Estimates, from a fitted model

compound | ML-estimated energy of formation [eV/atom]
Tb1 Tm2: -0.09
K2 O4 Re1: -2.00
HfAl1.5Zn1.5: -0.44
BaS2O5: -2.03
As2Pt5: -0.27
Zn1.22Fe1.78O4: -1.76
RbClO2F2: -1.09
Ga3 Gd1: -0.58
triclinic Cs2Ge4O9 (cesium tetragermanate) (P-1): -2.04
F5 Si3: -2.48
Mg2Sn11: -0.10
La2O: -2.05
C2 Zr3: -0.96
cubic Fe1 Ni2 P1 (Fm-3m): -0.45
Ag1 O3: 0.13
B1 Co1 O3: -1.95
Sr1.25Fe1.75O4: -2.33
Ga2 P4 S10 Te3: -0.40
Ga3 Mo1: -0.19
Y2FeO4 (Fd-3m): -3.20
KGdO2 (R-3m): -3.00
Cu17 Ge4: -0.02
LuSeF: -3.03
RbGeSbSeBr4: -0.89
Cu1 H24 O18 P2: -1.25
Cr2CuNi2Ge4O17: -1.65
LiClO3 (lithium chlorate): -0.78
Co2 Mg3: -0.04
Ti0.66Zr0.34O2: -3.43
Ge1 I6 Zn1: -0.45
K1 S2 Zr1: -1.84
Ir2Se3 (iridium(III) selenide): -0.37